crystal; space group; theory; vibrational free energy at 600 K [meV per atom]
LiInF4; I4/mcm; ML-DFT-r2SCAN; -72
In3Co2La9; C2/m; ML-DFT-r2SCAN; -261